crystal  symmetry  theory  remark  result
YFe3C3  P4/mmm, No. 123  ML-DFT (r2SCAN)  -  formation energy 0.0 eV/atom
Sr2Co2PtSe2I2Cl  P1  ML-hybrid DFT (HSE06)  -  predicted energy band gap 1.6 eV
ML GaS in contact with Ru(0001)  -  ML-r²SCAN+rVV10  -  unrelaxed interfacial cleavage energy 1.2 J m⁻²
Ca4Ga(CN2)N3  P21/c  ML-DFT (r2SCAN)  -  average electron effective mass 0.6 m0
amorphous Si55Li24Mo21 oxide  -  ML-DFT (r2SCAN)  a learned potential made the glass  static relative permittivity εr 6.4
P21/c Ag2SiS3(001) on I4/mmm Ba3In2O6(001)  -  ML-r²SCAN+rVV10 with HSE06 band edges  -  valence band lineup (film measured from the substrate) 0.3 eV
SrIrZnGa2  P4/mmm, No. 123  ML-DFT (r2SCAN)  -  formation energy -0.5 eV/atom
manganese in copper at 500 K  -  ML-DFT (r2SCAN)  -  ΔG_seg at grain boundaries -0.2 eV